1. Nd<sub>2</sub>BaMnO<sub>6</sub> (neodymium barium manganese oxide) (space group C2/m): ML-r2SCAN+U mean electron mass 1.93 electron masses
2. CaAg<sub>2</sub>SnSe<sub>4</sub> (calcium silver tin selenide) (space group I-42m): ML-HSE06 electronic permittivity 5.99
3. HgPdTeO<sub>6</sub>(2-1-12) surface (space group P-31c), from the bulk band edges: ML-r2SCAN+rVV10 ionization potential 7.49 eV
4. Th-Ir-Bi compound ThIrBi (space group F-43m): ML-HSE06 predicted band gap 0.35 eV
5. Si<sub>9</sub>As<sub>61</sub>Se<sub>30</sub> glass (at.%): ML-HSE06 (remark: a learned potential made the glass) predicted gap without tail states 1.94 eV
6. GaC<sub>3</sub>N<sub>5</sub> (space group Pmmn), neutral missing Ga atom (v<sub>Ga</sub>), Ga-rich limit: ML-r2SCAN defect formation energy 4.03 eV
7. Sr<sub>4</sub>Hf<sub>3</sub>SnO<sub>12</sub> (strontium hafnium tin oxide) (space group P-1), Al incorporated on the Sn sublattice (Al<sub>Sn</sub>): ML-r2SCAN with HSE06 band edges (remark: further charges may be stable) transition level above valence band (0/-1) 1.14 eV
8. (GeO<sub>2</sub>)<sub>0.851</sub>(Y<sub>2</sub>O<sub>3</sub>)<sub>0.08</sub>(Nb<sub>2</sub>O<sub>5</sub>)<sub>0.069</sub> glass: ML-r2SCAN with HSE06's shift (remark: a learned potential made the glass; this method failed a lab check) predicted Tauc gap 4.74 eV
9. AgLu<sub>2</sub>F<sub>12</sub> (silver lutetium fluoride) (space group P-1), (001) face: ML-r2SCAN+rVV10 ionization potential 9.47 eV
10. Zr-Ta-Re compound Zr<sub>2</sub>TaRe<sub>3</sub> (space group R-3m), (20-25) face: ML-r2SCAN surface energy 3.08 J/m²
11. BaFe2Te4 (space group P4/nbm): ML-HSE06+D3 energy of formation -0.65 eV per atom
12. ScInCl<sub>6</sub> (scandium indium chloride) (space group C2): ML-r2SCAN+rVV10 mean electron mass 3.5 electron masses
13. Zr2O(PO4)2 (space group P-1), (1-20) surface, from the bulk band edges: ML-r2SCAN ionization potential 8.10 eV
14. Gd<sub>3</sub>Lu<sub>4</sub>GaH<sub>8</sub>O<sub>8</sub> (space group P1): ML-HSE06 predicted band gap 4.52 eV
15. AlScO<sub>3</sub> (aluminum scandium oxide) (space group C2/c), (111) face: ML-r2SCAN ionization potential 6.69 eV
16. Ba<sub>2</sub>ZrO<sub>4</sub> (barium zirconium oxide) (space group I4/mmm), B interstitial defect (B<sub>i</sub>): an ML model of the study of a defect (r2SCAN, against HSE06's band edges) (remark: further charges may be stable) defect's formation energy in mid-gap, under the growth that favours it -0.66 eV